Properties predicted by machine learning for known or invented materials (not first-principles results).

With ML-r²SCAN, we obtain for La6Sc2AlCo3O18 [R-3] an electron effective mass of 2.8 m_e.

With ML-r2SCAN+rVV10, we obtain for SrBrCl [Pnma] an electron effective mass of 0.52 m_e.